Estimated by a model fitted to DFT

estimated hybrid DFT (HSE06) predicts that Zr at the Hf position next to a Fe interstitial (Zr_Hf–Feᵢ) in monoclinic HfO₂ (P2₁/c) (remark: shallow levels aren't counted) has a transition level ε(+3/+4) measured from the VBM of 0.79 eV.